Task: estimate the ML-r2SCAN result for ordered Mn2Sb0.75As0.25 in Amm2, orthorhombic.
Answer: smallest principal plasma frequency 1.69 eV

Q: What does ML-r2SCAN give for Ca2TaN3 in Cmce?
A: The estimated smallest direct gap is 2.49 eV.

Task: estimate the ML-r2SCAN result for MgSc3Pd6Ru3Au in Cm, monoclinic.
Answer: quasi-static Q_LSPR (−ε1/ε2) at 633 nm 0.10

Task: estimate the ML-r²SCAN with HSE06 band edges result for P_S in Ag3AsS4 in Pmn21, orthorhombic (remark: further charges may be stable).
Answer: (0/-1) thermodynamic transition level below the conduction band edge 0.68 eV